Predictions of a model fitted to DFT:

According to ML-r2SCAN+rVV10, amorphous Ge24Ga18Te33Se25 (remark: a learned potential made the glass) has a formation energy of -0.21 eV/atom. At the ML-r2SCAN+rVV10 level, amorphous Ta61Zr21Hf10Ti8 oxide (remark: a learned potential made the glass) shows a formation energy of -3.23 eV/atom.